Calculated results with some random noise added

{"compound": "monoclinic hafnia", "space_group": "P2_1/c, monoclinic", "system": "S replacing O complexed with W replacing Hf (SO–WHf)", "method": "approximate DFT-HSE06", "remark": "a level of S_O–W_Hf may be missing", "binding energy (positive if they attract) (S_O(0) + W_Hf(+2) → S_O–W_Hf(+2)) [eV]": 0.21}